Surrogate-model predictions

{"compound": "HfO2", "space_group": "P21/c", "system": "Si(i) with charge 0, monoclinic", "method": "estimated r2SCAN", "migration energy [eV]": 2.15}